Estimates for ideal, clean interfaces

compound & theory & remark & work of separation [J/m²] \\
\hline
Im-3m Fe(110) on I4/mcm Hf2Ge(112) & ML-predicted r2SCAN+rVV10 & - & 3.8 \\
Pb(001) on La-ended La2SiO5(010) (X1 oxyorthosilicate structure) & ML-predicted r2SCAN+rVV10 & this method failed a lab check: a work of adhesion's change between two substrates & 0.53 \\
CdSnAs$_2$(101) covered by CuRhO$_2$(10$\bar{1}$4) & ML-predicted r2SCAN+rVV10 & - & 1.16 \\
Cu$_2$MgSiS$_4$(010) covered by SnS$_2$(0001) & ML-predicted r2SCAN+rVV10 & - & 0.32 \\
TiS$_2$(0001) covered by Cu(111) & ML-predicted r2SCAN+rVV10 & this method failed a lab check: work of separation & 1.57 \\
MgPd(110) covered by ScB$_2$(10$\bar{1}$1) & ML-predicted r2SCAN+rVV10 & - & 2.65 \\
TaN(10$\bar{1}$0) (P$\bar{6}$m2) covered by NiSb$_2$(101) & ML-predicted r2SCAN+rVV10 & - & 0.89 \\
P63/mmc Ho(0001) on I4/mcm CsN3(112) & ML-predicted r2SCAN+rVV10 & this method failed a lab check: work of separation & 1.56 \\
RbSmO$_2$(10$\bar{1}$1) covered by TiAl(001) & ML-predicted r2SCAN+rVV10 & this method failed a lab check: work of separation & 0.86 \\
Pt$_2$Si(101) covered by NbTe$_2$(10$\bar{1}$) & ML-predicted r2SCAN+rVV10 & - & 1 \\
Fm-3m Co2MnGe(110) on Fm-3m Fe3Si(110) & ML-predicted r2SCAN+rVV10 & - & 5.03 \\
Fm-3m Pt(110) on P21/m NbSe3(001) & ML-predicted r2SCAN+rVV10 & - & 2.05 \\
BaNbO$_3$(100) covered by ZrIr$_3$(111) & ML-predicted r2SCAN+rVV10 & - & 2.72 \\
Bi$_2$SiO$_5$(100) covered by Na$_3$AgO$_2$(001) & ML-predicted r2SCAN+rVV10 & - & 0.68 \\
K$_2$MgH$_4$(001) covered by Ag(111) & ML-predicted r2SCAN+rVV10 & this method failed a lab check: work of separation & 0.5 \\
RbLuSe$_2$(10$\bar{1}$4) covered by TlI(001) & ML-predicted r2SCAN+rVV10 & - & 0.46 \\
Sr$_2$Nb$_2$O$_7$(010) covered by ZnGa$_2$O$_4$(100) & ML-predicted r2SCAN+rVV10 & - & 0.93 \\
Sr$_2$Si(001) covered by Sr$_2$Sn(001) & ML-predicted r2SCAN+rVV10 & - & 1.35 \\
Si$_2$N$_2$O(100) covered by Ta$_6$S(10$\bar{1}$) & ML-predicted r2SCAN+rVV10 & this method failed a lab check: work of separation & 3.19 \\
FeNi(001) covered by CoAl(100) & ML-predicted r2SCAN+rVV10 & - & 5.5 \\
film of Rh(001) on MoSi$_2$(001) & ML-predicted r2SCAN+rVV10 & this method has passed no lab check, and failed one on pairs that react & 5.53 \\
Mo$_3$Al$_2$C(110) covered by PtAl(110) & ML-predicted r2SCAN+rVV10 & - & 4.16 \\
film of Zr(0001) on B-terminated NbB$_2$(0001) & ML-predicted r2SCAN+rVV10 & this method has passed no lab check, and failed one on pairs that react & 7.1 \\
Cu$_2$ZnSiS$_4$(110) covered by Nb(110) & ML-predicted r2SCAN+rVV10 & this method failed a lab check: work of separation & 1.95 \\